Rough figures, taken from calculations and perturbed at random.

The predicted metastable transition level below conduction band (+7/+6) for the nitrogen–hydrogen complex (N_O–H_i) in anatase TiO2 (remark: N_O–H_i(+6) may not be converged), using approximate hybrid DFT (HSE06), is about 2.88 eV.
System: the aluminum–hydrogen complex (Al_Hf–H_i) in ordered Hf0.5Zr0.5O2 (No. 7, an ordered alloy); functional: approximate hybrid DFT (HSE06); metastable transition level below conduction band (0/-1): 0.03 eV.
Modelling the lanthanum–nitrogen complex (La_Hf–N_O) in monoclinic HfO2 (No. 14) with approximate hybrid DFT (HSE06), one finds that the metastable transition level below conduction band (-1/-2) is 3.07 eV.
According to approximate hybrid DFT (HSE06), the metastable transition level below conduction band (+4/+3) for the magnesium–sulfur complex (Mg_Hf–S_O) in baddeleyite-type HfO2 (remark: Mg_Hf–S_O(+4) may not be converged) equals 3.9 eV.
Going by approximate hybrid DFT (HSE06), the metastable transition level below conduction band (-1/-2) for a vacancy of O next to interstitial H in wurtzite BeO (P63mc) should be about 0.83 eV.
Our approximate hybrid DFT (HSE06) estimate of the metastable transition level below conduction band (0/-1) for F on O's site next to a vacancy of Y in cubic Y2O3 (Ia-3) is 4.17 eV.
Entry for the nitrogen–phosphorus complex (N_S–P_S) in 2H-MoS2 (remark: N_S–P_S(-2) has its parts in two layers): approximate hybrid DFT (HSE06) metastable transition level below conduction band (-1/-2) = about 1.4 eV.
Turning to the carbon–yttrium complex (C_O–Y_Hf) in ordered Hf0.5Zr0.5O2 (No. 7, an ordered alloy) (remark: the host may rearrange around C_O–Y_Hf(+3)), the approximate hybrid DFT (HSE06) metastable transition level below conduction band (+4/+3) amounts to about 4.14 eV.
